formula  space group  functional  clamped-ion permittivity ε∞ computed with the r2SCAN functional
Sr3Mg2Sn10Te10  P-6m2  ML-DFT (r2SCAN)  19.4
cubic Ti₈CdPb₇O₂₄  Pm3̄m  ML-DFT (r2SCAN)  7.30